Machine-learning estimates, not calculations

Formula  Method  Remark  Work of separation [J/m²]
Fm-3m Ir(110) on F-43m GaAs(111)A  ML-predicted r²SCAN+rVV10  this method failed a lab check: work of separation  3.26
film of tetragonal Ni3P(110) on cubic CdSe(100)  ML-predicted r²SCAN+rVV10  this method failed a lab check: work of separation  1.01
C2/m Pt3Si(110) on Pm-3m MgAu(111)  ML-predicted r²SCAN+rVV10  -  2.6
Pnnm Pd2B(110) on Pna21 MgGeN2(010)  ML-predicted r²SCAN+rVV10  this method failed a lab check: work of separation  1.44
film of orthorhombic BaMgF4(010) on tetragonal CuAlS2(101)  ML-predicted r²SCAN+rVV10  -  0.56
Cmcm Zr3AlN(021) on I4/mmm Pt2Si(101)  ML-predicted r²SCAN+rVV10  -  3.94
film of cubic LaNi2(100) on cubic Si(100)  ML-predicted r²SCAN+rVV10  this method failed a lab check: work of separation  3.08
film of fcc Rh(110) on rhombohedral Sr2NI(0001)  ML-predicted r²SCAN+rVV10  this method failed a lab check: work of separation  0.8
film of bcc Mo(110) on orthorhombic ZrPtGe(100)  ML-predicted r²SCAN+rVV10  -  4.02
film of trigonal BiPO4(10-10) on rock-salt CdO(100)  ML-predicted r²SCAN+rVV10  -  0.92
film of orthorhombic La2TiO5(001) on antifluorite K2Te(110)  ML-predicted r²SCAN+rVV10  -  0.86
film of hexagonal Na3As(10-10) on A-type Nd2O3(0001)  ML-predicted r²SCAN+rVV10  -  0.5
P4/mbm Hf3Si2(100) on Aea2 Si2CN4(100)  ML-predicted r²SCAN+rVV10  this method failed a lab check: work of separation  2.64
film of antiperovskite K3OI(110) on cubic CuCl(110)  ML-predicted r²SCAN+rVV10  -  0.4
film of zinc-blende ZnTe(111)A on cubic PbS(111)  ML-predicted r²SCAN+rVV10  -  0.34
P63/mcm Ti5Si3(0001) on Pm-3n W(111)  ML-predicted r²SCAN+rVV10  -  5.72